Formula; Space group; Method; Hole density of states mass [m_e]
Sn(NH3)BrCl; P2_1; ML-r2SCAN meta-GGA; 1.41
Cs2IrI6; P-3m1; ML-r2SCAN meta-GGA; 4.3
Sr5Cu2O8; I4/mmm; ML-r2SCAN meta-GGA; 3.67
Ac5Ta2O12; C2/m; ML-r2SCAN meta-GGA; 9.0